Machine-learning estimates, not calculations

estimated HSE06 predicts that a complex of Re replacing a La atom and a H atom at an interstitial site in hexagonal La2O3 (P-3m1) has a pair binding energy at total charge -3 of 0.47 eV.

ML-predicted HSE06 predicts that Be on the Hf sublattice adjacent to Re occupying one Hf site in HfO2 (Pca21) has a charge-neutral pair binding energy of 4.97 eV.